Surrogate-model predictions

Ti3B4(001) [Immm]/LiRhO2(0001) [R-3m] interface | ML-predicted r2SCAN+rVV10 (remark: this method failed a lab check: work of separation) | work of separation per unit area: 1.61 J m⁻²
Ca3AsN(100) [Pnma]/NaMgF3(001) [Pnma] interface | ML-predicted r2SCAN+rVV10 | work of separation per unit area: 0.52 J m⁻²
W2C(101) [Pbcn]/LuPO4(100) [I41/amd] interface | ML-predicted r2SCAN+rVV10 (remark: this method failed a lab check: work of separation) | work of separation per unit area: 1.5 J m⁻²
MoP(10-11) [P-6m2]/Ti2N(110) [P42/mnm] interface | ML-predicted r2SCAN+rVV10 | work of separation per unit area: 4.48 J m⁻²
Pnma PtGe(101) on C2 Ni5Ge3(100) | ML-predicted r2SCAN+rVV10 | work of separation per unit area: 2.84 J m⁻²
Ir(111) [Fm-3m]/YbIn(111) [Pm-3m] interface | ML-predicted r2SCAN+rVV10 | work of separation per unit area: 3.35 J m⁻²
Pnma Ni2Si(100) on Fm-3m HfO2(110) | ML-predicted r2SCAN+rVV10 (remark: this method failed a lab check: work of separation) | work of separation per unit area: 1.76 J m⁻²
V3B4(001) [Immm]/InGaO3(10-12) [P63/mmc] interface | ML-predicted r2SCAN+rVV10 (remark: this method failed a lab check: work of separation) | work of separation per unit area: 3.32 J m⁻²
Ti5Si3(10-11) [P63/mcm]/GeSe(100) [Pnma] interface | ML-predicted r2SCAN+rVV10 (remark: this method failed a lab check: work of separation) | work of separation per unit area: 2.38 J m⁻²
MnIr(110) [P4/mmm]/NaCl(110) [Fm-3m] interface | ML-predicted r2SCAN+rVV10 (remark: this method failed a lab check: work of separation) | work of separation per unit area: 0.74 J m⁻²
Co(0001) [P63/mmc]/Na3Sb(10-10) [P63/mmc] interface | ML-predicted r2SCAN+rVV10 (remark: this method failed a lab check: work of separation) | work of separation per unit area: 1.13 J m⁻²
P4/mmm NbIr(101) on Pm-3m YPd3(100) | ML-predicted r2SCAN+rVV10 | work of separation per unit area: 3.83 J m⁻²
HfMo2(111) [Fd-3m]/SmSF(001) [P4/nmm] interface | ML-predicted r2SCAN+rVV10 (remark: this method failed a lab check: work of separation) | work of separation per unit area: 2.46 J m⁻²
Al(001)/rhombohedral perovskite-structured LaAlO3(10−10) interface | ML-predicted r2SCAN+rVV10 (remark: this method failed a lab check: a work of adhesion's change between two substrates) | interface separation energy: 1.01 J m⁻²
W(110) [Im-3m]/MgS(100) [Fm-3m] interface | ML-predicted r2SCAN+rVV10 (remark: this method failed a lab check: work of separation) | work of separation per unit area: 1.33 J m⁻²
Cmcm YSi(010) on Pnma FeB(110) | ML-predicted r2SCAN+rVV10 | work of separation per unit area: 2.51 J m⁻²